face-centered cubic Pd(110)/orthorhombic GeSe(001) was studied in ML-r²SCAN+rVV10 with HSE06 band edges (remark: this method failed a lab check), where its electron Schottky barrier equals 0.89 eV. trigonal Sb<sub>2</sub>Te(0001)/rhombohedral NaTmS<sub>2</sub>(10-14) was studied in ML-r²SCAN+rVV10 with HSE06 band edges (remark: this method failed a lab check; 4f levels left out), where its electron Schottky barrier equals 1.81 eV. Within ML-r²SCAN+rVV10 with HSE06 band edges, fcc Cu(110)/cubic KMgF<sub>3</sub>(100) (remark: this method failed a lab check) is found to have an electron Schottky barrier of 3.87 eV. Within ML-r²SCAN+rVV10 with HSE06 band edges, cubic LaSe(100)/orthorhombic InI(010) (remark: this method failed a lab check) is found to have an electron Schottky barrier of -0.05 eV. Within ML-r²SCAN+rVV10 with HSE06 band edges, L21 Co<sub>2</sub>FeGa(111)/tetragonal MnO<sub>2</sub>(110) (remark: this method failed a lab check) is found to have an electron Schottky barrier of 0.22 eV. Within ML-r²SCAN+rVV10 with HSE06 band edges, monoclinic Pd<sub>5</sub>B<sub>2</sub>(100)/rhombohedral Bi<sub>2</sub>Te<sub>3</sub>(0001) (remark: this method failed a lab check) is found to have an electron Schottky barrier of -0.62 eV. Within ML-r²SCAN+rVV10 with HSE06 band edges, β-Ta<sub>2</sub>N(10-10)/cubic CaF<sub>2</sub>(110) (remark: this method failed a lab check) is found to have an electron Schottky barrier of 2.43 eV. Within ML-r²SCAN+rVV10 with HSE06 band edges, hexagonal NbB<sub>2</sub>(10-11)/cubic GaP(100) (remark: this method failed a lab check) is found to have an electron Schottky barrier of 1.45 eV. I4/mcm Zr2Ni(211) on I41/amd ScVO4(100) was studied in ML-r²SCAN+rVV10 with HSE06 band edges (remark: this method failed a lab check), where its electron Schottky barrier equals 0.28 eV. Within ML-r²SCAN+rVV10 with HSE06 band edges, tetragonal NbAs(001)/polar orthorhombic ZrO<sub>2</sub>(100) (remark: this method failed a lab check) is found to have an electron Schottky barrier of 1.21 eV. Within ML-r²SCAN+rVV10 with HSE06 band edges, Im-3m Na(110) on Pnma GeSe(100) (remark: this method failed a lab check) is found to have an electron Schottky barrier of 0.22 eV. ε-Ni<sub>3</sub>N(11-21)/orthorhombic Si<sub>2</sub>N<sub>2</sub>O(100) was studied in ML-r²SCAN+rVV10 with HSE06 band edges (remark: this method failed a lab check), where its electron Schottky barrier equals 4.24 eV. Fm-3m Ir2P(110) on P63mc InN(10-10) was studied in ML-r²SCAN+rVV10 with HSE06 band edges (remark: this method failed a lab check), where its electron Schottky barrier equals -0.57 eV. I4/mmm MoSi2(101) on P63/mmc Sc2O2S(0001) was studied in ML-r²SCAN+rVV10 with HSE06 band edges (remark: this method failed a lab check), where its electron Schottky barrier equals 0.86 eV. Within ML-r²SCAN+rVV10 with HSE06 band edges, TaN(10-10) [P-6m2]/monoclinic Ba<sub>2</sub>TiO<sub>4</sub>(010) (remark: this method failed a lab check) is found to have an electron Schottky barrier of 3.26 eV. tetragonal ZrSiSe(001)/tetragonal Ca<sub>4</sub>Sb<sub>2</sub>O(001) was studied in ML-r²SCAN+rVV10 with HSE06 band edges (remark: this method failed a lab check), where its electron Schottky barrier equals 1.46 eV. Within ML-r²SCAN+rVV10 with HSE06 band edges, trigonal Ti<sub>2</sub>O(0001)/hexagonal CaIn<sub>2</sub>P<sub>2</sub>(10-10) (remark: this method failed a lab check) is found to have an electron Schottky barrier of 1.33 eV. Within ML-r²SCAN+rVV10 with HSE06 band edges, tetragonal TaP(101)/orthorhombic SiSe<sub>2</sub>(010) (remark: this method failed a lab check) is found to have an electron Schottky barrier of 0.92 eV. face-centered cubic Au(111)/wurtzite-derived Mg<sub>2</sub>PN<sub>3</sub>(100) was studied in ML-r²SCAN+rVV10 with HSE06 band edges (remark: this method failed a lab check), where its electron Schottky barrier equals 4.00 eV. Within ML-r²SCAN+rVV10 with HSE06 band edges, face-centered cubic Au(111)/tetragonal NdOBr(001) (remark: this method failed a lab check; 4f levels left out) is found to have an electron Schottky barrier of 2.36 eV. Within ML-r²SCAN+rVV10 with HSE06 band edges, P21/c Pd7Se2(001) on I-42d AgGaTe2(110) (remark: this method failed a lab check) is found to have an electron Schottky barrier of 0.59 eV. Within ML-r²SCAN+rVV10 with HSE06 band edges, C49 ZrSi<sub>2</sub>(001)/orthorhombic SrSnO<sub>3</sub>(010) (remark: this method failed a lab check) is found to have an electron Schottky barrier of 0.17 eV. Within ML-r²SCAN+rVV10 with HSE06 band edges, α-Al(100)/orthorhombic GeS(100) (remark: this method failed a lab check) is found to have an electron Schottky barrier of 0.86 eV. hexagonal Ti(0001)/pyroxene-type BiGaO<sub>3</sub>(100) was studied in ML-r²SCAN+rVV10 with HSE06 band edges (remark: this method failed a lab check), where its electron Schottky barrier equals 0.31 eV.